Estimated by a model fitted to DFT

Within ML-estimated r²SCAN+rVV10, a TiSi$_2$(010) (Cmcm)/Cu3Au-type NbIr$_3$(100) stack is found to have a work of separation of 5.3 J/m².

I41md TaP(001) on Fm-3m SrSe(100) was studied in ML-estimated r²SCAN+rVV10 (remark: this method failed a lab check: work of separation), where its work of separation equals 1.4 J/m².

Within ML-estimated r²SCAN+rVV10, a MgCu2-type YPt$_2$(100)/monoclinic Pd$_7$Se$_2$(001) stack is found to have a work of separation of 3.7 J/m².

a hexagonal LaZn$_5$(0001)/hexagonal Dy(10$\bar{1}$0) stack was studied in ML-estimated r²SCAN+rVV10, where its work of separation equals 2.7 J/m².

the Zr(0001)/TaB(111) interface was studied in ML-estimated r²SCAN+rVV10 (remark: this method has passed no lab check, and failed one on pairs that react), where its work of separation equals 4.7 J/m².

the Ni(111)/RuSi(110) interface was studied in ML-estimated r²SCAN+rVV10 (remark: this method has passed no lab check, and failed one on pairs that react), where its work of separation equals 4 J/m².

a pyrite-type PdSb$_2$(111)/cubic Pd$_{13}$Te$_3$(111) stack was studied in ML-estimated r²SCAN+rVV10, where its work of separation equals 3 J/m².

Within ML-estimated r²SCAN+rVV10, the Ga(010)/W$_2$C(101) interface (remark: this method has passed no lab check, and failed one on pairs that react) is found to have a work of separation of 3.1 J/m².

I-4 ZnGa2Se4(100) on F-43m CuCl(100) was studied in ML-estimated r²SCAN+rVV10, where its work of separation equals 0.5 J/m².

Within ML-estimated r²SCAN+rVV10, a hexagonal YGa$_2$(0001)/monoclinic V$_2$O$_5$(001) stack (remark: this method failed a lab check: work of separation) is found to have a work of separation of 4.7 J/m².

Within ML-estimated r²SCAN+rVV10, an orthorhombic Mo$_2$C(010)/rhombohedral Ba$_3$Nb$_2$O$_8$(0001) stack (remark: this method failed a lab check: work of separation) is found to have a work of separation of 0.9 J/m².

a cubic TaN(100)/tetragonal BaO$_2$(001) stack was studied in ML-estimated r²SCAN+rVV10 (remark: this method failed a lab check: work of separation), where its work of separation equals 1.8 J/m².

Fm-3m HgF2(110) on R-3m AgInO2(01-12) was studied in ML-estimated r²SCAN+rVV10, where its work of separation equals 1.2 J/m².

Within ML-estimated r²SCAN+rVV10, Pm-3m HfIr3(100) on I-42d MgGeP2(100) (remark: this method failed a lab check: work of separation) is found to have a work of separation of 4 J/m².

Within ML-estimated r²SCAN+rVV10, a hexagonal BaAg$_5$(11$\bar{2}$1)/tetragonal Nb$_5$Te$_4$(110) stack is found to have a work of separation of 1.1 J/m².

Within ML-estimated r²SCAN+rVV10, a tetragonal WSi$_2$(001)/tetragonal BaO$_2$(001) stack (remark: this method failed a lab check: work of separation) is found to have a work of separation of 2.1 J/m².

the Tl(0001)/baddeleyite-structured ZrO$_2$(111) interface was studied in ML-estimated r²SCAN+rVV10 (remark: this method failed a lab check: a work of adhesion's change between two substrates), where its work of separation equals 0.5 J/m².

Within ML-estimated r²SCAN+rVV10, Fm-3m Rh(100) on C2/m Sr2Ru3O10(100) is found to have a work of separation of 2 J/m².

a cubic Si(110)/monoclinic Bi$_2$In$_4$S$_9$(100) stack was studied in ML-estimated r²SCAN+rVV10, where its work of separation equals 1 J/m².

Within ML-estimated r²SCAN+rVV10, P-3m1 Sc2C(0001) on I4/mmm MoSi2(101) is found to have a work of separation of 3.5 J/m².

Within ML-estimated r²SCAN+rVV10, a rutile-type IrO$_2$(101)/monoclinic Te$_2$O$_5$(10$\bar{1}$) stack (remark: this method failed a lab check: work of separation) is found to have a work of separation of 2.2 J/m².

Within ML-estimated r²SCAN+rVV10, a TaN(10$\bar{1}$1) (P$\bar{6}$2m)/monoclinic InTaO$_4$(110) stack (remark: this method failed a lab check: work of separation) is found to have a work of separation of 2.2 J/m².

a monoclinic Bi$_2$In$_4$S$_9$(001)/tetragonal Ga$_2$AsP(112) [zincblende (110)] stack was studied in ML-estimated r²SCAN+rVV10, where its work of separation equals 1 J/m².

a cubic CoAl(111)/rhombohedral RbHoO$_2$(10$\bar{1}$4) stack was studied in ML-estimated r²SCAN+rVV10 (remark: this method failed a lab check: work of separation), where its work of separation equals 1.5 J/m².

Fm-3m Fe3Si(111) on P-3m1 TiSe2(0001) was studied in ML-estimated r²SCAN+rVV10, where its work of separation equals 1.6 J/m².

Within ML-estimated r²SCAN+rVV10, the Ca(111)/AlF$_3$(01$\bar{1}$2) interface (remark: this method failed a lab check: a work of adhesion's change between two substrates) is found to have a work of separation of 1.1 J/m².

a face-centered cubic Pd(111)/hexagonal Hf$_3$Al$_3$C$_5$(0001) stack was studied in ML-estimated r²SCAN+rVV10, where its work of separation equals 4.6 J/m².

a C49 HfGe$_2$(010)/orthorhombic Sb$_2$Se$_3$(100) stack was studied in ML-estimated r²SCAN+rVV10 (remark: this method failed a lab check: work of separation), where its work of separation equals 1.2 J/m².

a hexagonal close-packed Os(0001)/hexagonal BeO(0001)B stack was studied in ML-estimated r²SCAN+rVV10 (remark: this method failed a lab check: work of separation), where its work of separation equals 1.8 J/m².

a face-centered cubic Pt(111)/face-centered cubic Pd(110) stack was studied in ML-estimated r²SCAN+rVV10, where its work of separation equals 3.4 J/m².

Within ML-estimated r²SCAN+rVV10, a NaCl-type InTe(111)/rhombohedral NaRhO$_2$(10$\bar{1}$4) stack (remark: this method failed a lab check: work of separation) is found to have a work of separation of 0.9 J/m².

Within ML-estimated r²SCAN+rVV10, a cubic AcH$_2$(110)/scheelite-type CaZnF$_4$(112) stack (remark: this method failed a lab check: work of separation) is found to have a work of separation of 1.3 J/m².